Output of a DFT surrogate for materials that may not exist:

When the cubic CuI(110)/orthorhombic MoO₃(100) interface, lattice match 2 is calculated with ML-r2SCAN+rVV10 with HSE06 band edges, the valence-band offset (CuI minus MoO₃) is 2.6 eV.
When Si₀.₇₉Al₀.₁₁La₀.₁O₁.₈₉₅ glass is calculated with ML-r2SCAN with HSE06's shift (remark: a learned potential made the glass; this method failed a lab check), the estimated Tauc-plot optical bandgap is 6.7 eV.
We ran ML-HSE06 with spin–orbit coupling on the junction between GaAs and In₀.₅Ga₀.₅As₀.₈₇₅P₀.₁₂₅, (110) orientation, at the in-plane lattice constant of GaAs (remark: this method failed a lab check) and found that its conduction-band offset (In₀.₅Ga₀.₅As₀.₈₇₅P₀.₁₂₅ minus GaAs) is -0.2 eV.
We ran ML-r2SCAN on AgGaO3·2H2O [P212121] (remark: without LO-TO splitting) and found that its ω_max(Γ) is 3706 cm-1.
We ran ML-r2SCAN on Ga₃Pd₂Cu₃ [Cmcm] and found that its estimated band-gap energy is 0.0 eV.
We ran ML-r2SCAN+rVV10 on SnOHBr [P2₁/m] and found that its electron band mass is 0.5 m_e.
When the (010) surface plane of Ru₃Co₂₁Fe₁₄VSc₇ [Fmm2] is calculated with ML-RPBE, the E_ad of N using RPBE is -1.4 eV.
When Ge₃₄S₁₄Sb₄₆Si₆ glass is calculated with ML-r2SCAN+rVV10 (remark: a learned potential made the glass), the Young modulus is 42 GPa.
When Si₀.₆₄B₀.₃₆OxNy glass (N/(N+O) = 0.47) is calculated with ML-r2SCAN+rVV10 (remark: a learned potential made the glass), the formation energy E_f is -1.9 eV/atom.
When R-3m Sr3V2O8(0001) on P63mc AlN(10-10) is calculated with ML-r2SCAN+rVV10 (remark: this method failed a lab check), the work of separation is 1.5 J/m^2.
We ran ML-r2SCAN on glassy Cr₂Fe₆₁P₃₇ (remark: a learned potential made the glass) and found that its formation energy E_f is -0.2 eV/atom.
We ran ML-r2SCAN+rVV10 on C₁₁H₁₀N₂O₅ [P1̄] and found that its electron band mass is 8 m_e.
We ran ML-r2SCAN+rVV10 on Na₀.₂Se₀.₅S₀.₃ glass (remark: a learned potential made the glass) and found that its Young modulus is 15 GPa.
When RuScAg₂O₅ [P2/c] is calculated with ML-r2SCAN, the formation enthalpy is -1.5 eV/atom.
When N replacing O (NO) in BeCa₇C₈O₂₄ [Pna2₁] is calculated with ML-r2SCAN with HSE06 band edges (remark: further charges may be stable), the transition level ε(0/-1) measured from the VBM is 2.7 eV.
We ran ML-r2SCAN on Ca₂Pd₄Ti [C2/m] and found that its formation enthalpy is -0.6 eV/atom.
When ordered NiSe₀.₂₅S₀.₇₅ [Cm] is calculated with ML-r2SCAN, quasi-harmonic to first order, the mean linear thermal expansion coefficient at 300 K from r2SCAN is 11 ppm/K.
When MgBeSi₂P₄ [I4̄] is calculated with ML-r2SCANh, the static dielectric constant κ is 10.
We ran ML-r2SCAN+rVV10 with HSE06 band edges on the NiAl(110)/1L-WSe₂ contact (remark: this method failed a lab check) and found that its φ_Bn is 0.7 eV.
When Mo alloyed with Bi (T = 550 K) is calculated with ML-r2SCAN, the GB segregation free energy is -1.6 eV.
We ran ML-r2SCAN on Gd5Mo2O12 [C2/m] and found that its m_h is 8 m_e.
We ran ML-r2SCAN+rVV10 on the (211) surface plane of ordered Cs₀.₅Na₀.₅MgHF₂ [Ama2] and found that its γ_surf is 0.7 J/m^2.
When the antimony–potassium anti-site defect pair in K₃SbSe₃ [P2₁3] (charge: 0) is calculated with ML-r2SCAN, the E_f (close antisite pair) is 1.9 eV.
When Rh₆Fe₈Ga₂VSc [Cmmm] is calculated with ML-r2SCAN, the bulk elastic modulus is 187 GPa.